At the ML-r2SCAN level, TlLiKRbF6 in P21 shows a modulus of rigidity of 16.1 GPa.
At the ML-r2SCAN+D3 level, non-crystalline Sb0.48S0.52 (remark: a learned potential made the glass) shows an E_form of -0.16 eV per atom.
According to ML-r2SCAN, quasi-harmonic to first order, Pt3Pd11Mn4 in Pnnm has a direction-averaged linear expansion coefficient αL(300 K) computed with the r2SCAN functional of 11.9 ×10⁻⁶ K⁻¹.
According to ML-HSE06, Be2MgNa3P3 in I4mm has a predicted VBM–CBM gap of 1.93 eV.
At the ML-HSE06 level, amorphous Ga20Ge10S37Se33 (remark: a learned potential made the glass) shows a predicted E_gap (excl. tail states) of 2.34 eV.
At the ML model of a dielectric-dependent hybrid + spin-orbit coupling level, the La0.5Y0.5Al0.75In0.25O3–PbTiO3 heterointerface grown on Sr0.5Pb0.5TiO3(001) (remark: this method failed a lab check) shows a valence band step from PbTiO3 to La0.5Y0.5Al0.75In0.25O3 of -1.34 eV.
At the ML model of a learned potential level, non-crystalline Al0.2Ge0.09As0.3S0.41 shows a dens. of 3.19 g cm⁻³.
At the ML-r2SCAN level, YTe on c-BN(110) shows an interfacial energy of 2.76 J m-2.
According to ML-r2SCAN, non-crystalline Y0.52Si0.22Ti0.14Hf0.12O1.74 (remark: a learned potential made the glass) has an ε(0) of 16.1.
At the ML-r2SCAN level, Y8CAs3Te3 in R-3m shows a formation enthalpy of -1.44 eV per atom.
At the ML-HSE06 level, CuGaS in P21/c shows a predicted VBM–CBM gap of 0.69 eV.
At the ML-r2SCAN level, the Sn2AgLiCl6 (100) surface in Pa-3 shows an ionization potential (IP) of 7.00 eV.
At the ML-r2SCAN level, Ni9Si in Amm2 shows a B0 of 221 GPa.
At the ML-r2SCAN+rVV10 with HSE06 band edges level, O vacancy in K3OBr in Pm-3m (in the growth that favours it most) (remark: further charges may be stable) shows a defect formation enthalpy with the Fermi energy at midgap of 0.37 eV.
According to ML-r2SCAN+rVV10 with HSE06 band edges, the CaCd2As2(0001)/RbLaO2(0001) heterointerface has a valence band step from RbLaO2 to CaCd2As2 of -0.20 eV.
At the ML-r2SCAN+rVV10 level, Pd3Te2(110) with a KF(100) overlayer, fit 3 (remark: this method failed a lab check) shows an ideal work of separation (W_sep) of 0.33 J m-2.
At the ML-PBEsol level, the La5GeSi2 (001) surface in I4/mcm shows a surface energy σ of 0.87 J m-2.
At the ML-r2SCAN level, Sn5La8P in I-4 shows a formation enthalpy of -1.02 eV per atom.
At the ML-r2SCAN level, W3Pt2Al6TaCa4 in R-3m shows a formation enthalpy of -0.39 eV per atom.
According to ML-HSE06, strontium diazide in P42/mcm has an electronic part of the relative permittivity (εel) of 2.79.
According to ML-HSE06 + spin-orbit coupling, the ZnS0.25Se0.75–In0.6875Ga0.3125P heterointerface grown on In0.3125Al0.6875P(001) (remark: this method failed a lab check) has a valence band step from In0.6875Ga0.3125P to ZnS0.25Se0.75 of -0.62 eV.
According to ML-r2SCAN+U, the (021) surface of La2VO5 in Pnma has an ionization potential (IP) of 3.95 eV.
According to ML-r2SCAN, the ZnPd2Y3 (001) surface in P4/mmm has an E_vac − EF of 3.90 eV.
According to ML-r2SCAN+rVV10, non-crystalline Ge0.03Se0.97 (remark: a learned potential made the glass) has an E_form of 0.07 eV per atom.